Calculated results with some random noise added

We ran approximate DFT-HSE06 on interstitial H adjacent to Y substituting for Hf in monoclinic ZrHfO$_4$ (space group Pc, No. 7) (atomically ordered alloy) (remark: the host may rearrange around Y_Hf(+1)) and found that its complex binding energy (Fermi level at the host's own trapped hole's level, energy released on pairing) is 0.42 eV. We ran approximate DFT-HSE06 on As on Si's site next to interstitial O in α-quartz SiO2 (space group P3221) (remark: the host may rearrange around As_Si–O_i(-3); As_Si–O_i(-3) may not be converged) and found that its complex binding energy (Fermi level at the conduction band minimum, energy released on pairing) is -1.15 eV. When interstitial Li adjacent to Ca substituting for Hf in monoclinic HfO$_2$ (space group P2$_1$/c, No. 14) is calculated with approximate DFT-HSE06, the complex binding energy (Ca$_{\mathrm{Hf}}^{-2}$ + Li$_{\mathrm{i}}^{+1}$ ⇌ (Ca$_{\mathrm{Hf}}$–Li$_{\mathrm{i}}$)$^{-1}$, energy released on pairing) is 0.93 eV. We ran approximate DFT-HSE06 on P on Ge's site next to a vacancy of Ge in alpha-quartz GeO2 (space group P3121) (remark: P_Ge–v_Ge(-3) may not be converged; P_Ge–v_Ge can rearrange into a lower defect) and found that its (-3/-1) CTL below the CBM is 1.67 eV. We ran approximate DFT-HSE06 on a vacancy on the O sublattice adjacent to F substituting for O in bixbyite Y$_2$O$_3$ and found that its (0/+1) CTL above the VBM is 5.17 eV. When a vacancy of Mo next to a vacancy of Mo in 2H-MoS2 (space group P63/mmc) is calculated with approximate DFT-HSE06 (remark: v_Mo–v_Mo(-3) may not be converged; v_Mo–v_Mo can rearrange into a lower defect), the complex binding energy (V$_{\mathrm{Mo}}^{-2}$ + V$_{\mathrm{Mo}}^{-1}$ ⇌ (V$_{\mathrm{Mo}}$–V$_{\mathrm{Mo}}$)$^{-3}$, energy released on pairing) is 1.66 eV. When interstitial O adjacent to a vacancy on the Si sublattice in zinc blende SiGe (space group F$\bar{4}$3m, No. 216) (atomically ordered alloy) is calculated with approximate DFT-HSE06 (remark: v_Si–O_i(0) can rearrange into a lower defect), the complex binding energy (V$_{\mathrm{Si}}^{0}$ + O$_{\mathrm{i}}^{0}$ ⇌ (V$_{\mathrm{Si}}$–O$_{\mathrm{i}}$)$^{0}$, energy released on pairing) is 1.54 eV. We ran approximate DFT-r2SCAN on As migration by the vacancy mechanism in AlN (space group P63mc) (wurtzite, on N's site, paired with a vacancy of N, charge +1) and found that its migration barrier within the (0 0 1) plane is 4.67 eV. When Cl migration by the vacancy mechanism in HfSiO4 (space group I41/amd) (zircon-type, on O's site, paired with a vacancy of O, charge +3) is calculated with approximate DFT-r2SCAN, the 3D migration barrier is 3.05 eV. When a vacancy of Ge next to interstitial Li in diamond-cubic Ge (space group Fd-3m) is calculated with approximate DFT-HSE06 (remark: the atom fills the vacancy), the complex binding energy (Fermi level in the middle of the gap, energy released on pairing) is 1.1 eV. When a vacancy of In next to interstitial H in InGaZnO4 (space group P2/m) (an ordered alloy) is calculated with approximate DFT-HSE06, the (-2/-1) CTL above the VBM is 1.61 eV. We ran approximate DFT-HSE06 on O on C's site next to interstitial F in 4H-SiC (space group P63mc) and found that its complex binding energy (O$_{\mathrm{C}}^{+2}$ + F$_{\mathrm{i}}^{-1}$ ⇌ (O$_{\mathrm{C}}$–F$_{\mathrm{i}}$)$^{+1}$, energy released on pairing) is 2.9 eV. When a vacancy of O next to a vacancy of Sc in cubic Sc2O3 (space group Ia-3) is calculated with approximate DFT-HSE06, the complex binding energy (V$_{\mathrm{O}}^{0}$ + V$_{\mathrm{Sc}}^{-3}$ ⇌ (V$_{\mathrm{O}}$–V$_{\mathrm{Sc}}$)$^{-3}$, energy released on pairing) is 0.29 eV. When V$_{\mathrm{In}}$-mediated B$_{\mathrm{In}}$ diffusion in bixbyite In$_2$O$_3$ (q = -3) is calculated with approximate DFT-HSE06, the 3D migration barrier is 2.31 eV. When V$_{\mathrm{Mg}}$-mediated Zn$_{\mathrm{Mg}}$ diffusion in MgO (q = -2) is calculated with approximate DFT-HSE06 (remark: 1 of the search's elastic bands or relaxations gave no result, which could hide a lower path), the 3D migration barrier is 1.87 eV. When a vacancy on the O sublattice adjacent to Zr substituting for Ga in beta-Ga$_2$O$_3$ (space group C2/m, No. 12) is calculated with approximate DFT-HSE06 (remark: Zr_Ga–v_O(+3) has rearranged away from the named sites), the complex binding energy (Zr$_{\mathrm{Ga}}^{+1}$ + V$_{\mathrm{O}}^{+2}$ ⇌ (Zr$_{\mathrm{Ga}}$–V$_{\mathrm{O}}$)$^{+3}$, energy released on pairing) is -0.59 eV.